# Learned estimates of DFT results for known or invented materials

Calculations on Li3NbO4 [I-43m] with ML-r2SCAN meta-GGA yield an effective mass of electrons of 1.99 m₀.
With ML-r2SCAN meta-GGA, we obtain for PaCa2P3 [C2/m, #12] an effective mass of electrons of 0.66 m₀.
Calculations on Sn2Ca2Se5 [Cmc21, #36] with ML-r2SCAN+rVV10 yield an effective mass of electrons of 0.43 m₀.
With ML-r2SCAN+rVV10, we obtain for In2Sr3As4 [C2/m, #12] an effective mass of electrons of 0.192 m₀.
Calculations on C10H22Cl6Tl2S2 [P-1, #2] with ML-r2SCAN+rVV10 yield an effective mass of electrons of 1.48 m₀.
With ML-r2SCAN meta-GGA, we obtain for Sn3CuO8 [R-3m, #166] an effective mass of electrons of 5.6 m₀.
Calculations on SrPbZn2F8 [I-4] with ML-r2SCAN meta-GGA yield an effective mass of electrons of 1.17 m₀.
Calculations on Co7Na5Rb8Cs14As16 [Ibam, #72] with ML-r2SCAN+rVV10 yield an effective mass of electrons of 5.1 m₀.